These calculated values have been blurred a little, so none is exact.

Note on F_i at the AlAs/GaAs(001) heterointerface (1.56×10¹⁴ atoms/cm²): segregation energy from bulk AlAs with approximate r2SCAN is -0.1 eV.
Approximate r2SCAN puts the ΔE_seg (bulk Si → interface) for the Si0.75Ge0.25/Si(110) heterojunction with Tl on an interfacial Ge or Si site (1.19×10¹⁴ atoms/cm²) (remark: the alloy is an ordered stand-in) at about -0.1 eV.
We report the approximate HSE06 segregation energy from bulk In0.5Ga0.5As for Te in place of As at the interface of In0.5Al0.5As on In0.5Ga0.5As(001) (1.44×10¹⁴ per cm²) as 0.09 eV.
For the Si0.75Ge0.25/Si(110) heterojunction with Tl on an interfacial Ge or Si site (0.6×10¹⁴ atoms/cm²) (remark: the alloy is an ordered stand-in), we find the approximate r2SCAN ΔE_seg (bulk Si → interface) to be -0.1 eV.
Here the segregation energy from bulk In0.5Al0.5P for Fe replacing Al, Ga or In at the interface of In0.5Al0.5P grown on (001) In0.5Ga0.5P (1.55×10¹⁴ atoms/cm²) is given by approximate r2SCAN as about -0.09 eV.
Note on selenium occupying the arsenic site at the boundary between the Al0.5Ga0.5As layer and the underlying GaAs(001) (1.56×10¹⁴ atoms/cm²): segregation energy from bulk Al0.5Ga0.5As with approximate r2SCAN is -0.01 eV.
Within the approximate r2SCAN approximation, the segregation energy from bulk In0.25Ga0.75As for Sc replacing Ga or In at the interface of In0.25Ga0.75As grown on GaAs(001) (0.78×10¹⁴ atoms/cm²) takes the value 0.0 eV.
Entry for Te in place of Ge or Si at the interface of Ge on Si(001) (1.69×10¹⁴ per cm²): approximate HSE06 ΔE_seg (bulk Ge → interface) = about -0.04 eV.
Applied to F as an interstitial at the interface of GaAs on Ge(110) (1.46×10¹⁴ per cm²), approximate HSE06 gives the segregation energy from bulk GaAs as -0.08 eV.
With approximate HSE06, the segregation energy from bulk GaAs for oxygen occupying the arsenic site at the boundary between the Al0.25Ga0.75As layer and the underlying GaAs(001) (1.56×10¹⁴ atoms/cm²) is about -0.5 eV.
Going by approximate r2SCAN, the segregation energy from bulk Si0.75Ge0.25 for tin occupying germanium or silicon sites at the interface of silicon grown on (001)-oriented Si0.75Ge0.25 (1.66×10¹⁴ atoms/cm²) (remark: the alloy is an ordered stand-in) should be 0.04 eV.
Result for bismuth occupying the arsenic site at the boundary between the AlAs layer and the underlying GaAs(001) (0.78×10¹⁴ atoms/cm²), approximate r2SCAN level, segregation energy from bulk GaAs: about 0.0 eV.
Approximate r2SCAN | Fe replacing Al or Ga at the interface of AlN grown on GaN(0001) (2.85×10¹⁴ atoms/cm²) | segregation energy from bulk GaN | about -0.10 eV
For Si replacing Al or In at the interface of In0.5Al0.5As grown on InP(001) (0.72×10¹⁴ atoms/cm²), approximate r2SCAN gives the segregation energy from bulk In0.5Al0.5As as about -0.21 eV.
The ΔE_seg (bulk Si → interface) for Li as an interstitial at the interface of Si on Si0.75Ge0.25(001) (1.66×10¹⁴ per cm²) (remark: the alloy is an ordered stand-in), according to approximate HSE06, is about -0.11 eV.
